Approximate values from a learned model for real and hypothetical materials

SrIn3Mg in I4mm; ML-r2SCAN meta-GGA; θD: 231 K
ThPd in Pnma; ML-r2SCAN meta-GGA; θD: 153 K
Na6MnTe4 in P63mc; ML-r2SCAN+rVV10; θD: 166 K
Mg4InLu5 in P4/mmm; ML-r2SCAN meta-GGA; θD: 238 K
TaBr4F in I-4; ML-r2SCAN+rVV10; θD: 129 K
Zr5Fe4In in P4/mmm; ML-r2SCAN meta-GGA; θD: 289 K
HfZn2Ga in P4/mmm; ML-r2SCAN meta-GGA; θD: 370 K
MgTiNb2 in P4/mmm; ML-r2SCAN meta-GGA; θD: 308 K
Pd8Au in I4/mmm; ML-r2SCAN meta-GGA; θD: 267 K
Bi11S18 in P1; ML-r2SCAN+rVV10; θD: 174 K
NiV5O12 in C2; ML-r2SCAN+U; θD: 436 K
YNi2Si2 in I4/mmm; ML-r2SCAN meta-GGA; θD: 494 K
SrMg8ZnC in P2/m; ML-r2SCAN meta-GGA; θD: 354 K
CrYb4Pt3 in Immm; ML-r2SCAN meta-GGA; θD: 204 K
PdPtCu2 in Cmmm; ML-r2SCAN meta-GGA; θD: 300 K
SrAuIn3 in I4mm; ML-r2SCAN meta-GGA; θD: 188 K
Ca2Pd3O8 in R-3; ML-r2SCAN meta-GGA; θD: 400 K
LaCd in Pm-3m; ML-r2SCAN meta-GGA; θD: 176 K
ZrTi2Pd in Immm; ML-r2SCAN meta-GGA; θD: 349 K
PtPd5S in P4/mmm; ML-r2SCAN meta-GGA; θD: 274 K
TaOF3 in Cmcm; ML-r2SCAN+rVV10; θD: 414 K
LaCoHf2N4 in Cmcm; ML-r2SCAN meta-GGA; θD: 498 K
Lu2HfZrO7 in Pm; ML-r2SCAN meta-GGA; θD: 460 K
MnAl2Fe8C4 in I422; ML-r2SCAN meta-GGA; θD: 594 K
CaY2TiO6 in P21/c; ML-r2SCAN meta-GGA; θD: 570 K
SrYNi4Si2 in P-6m2; ML-r2SCAN meta-GGA; θD: 368 K
Lu7FeI12 in R-3; ML-r2SCAN+rVV10; θD: 155 K
Nb4Cu3Ru in Pmmm; ML-r2SCAN meta-GGA; θD: 331 K
CuPdS4 in P2/m; ML-r2SCAN+rVV10; θD: 323 K
Pa6As2Te3Se in C2/m; ML-r2SCAN+rVV10; θD: 231 K
TcVFe4 in Pbam; ML-r2SCAN meta-GGA; θD: 485 K
ZrSc2S4 in Pmn21; ML-r2SCAN meta-GGA; θD: 455 K